Surrogate-model predictions

Compound & Functional & Work of separation per unit area [J/m^2] \\
\hline
cubic CsAu(110) grown on orthorhombic LaYO₃(100) & ML-r2SCAN+rVV10 & 0.77 \\